Output of a DFT surrogate for materials that may not exist (not calculations):

At the ML-r²SCAN+rVV10 with HSE06 band edges level, I4/mmm SrO2(001) on Pm-3m LaAlO3(110) shows a valence band offset ΔE_v (positive if lower in LaAlO3) of 0.7 eV. According to ML-DFT-HSE06, triclinic Al7ScTe16O44 (space group P1, no. 1) has an estimated energy band gap of 4.2 eV.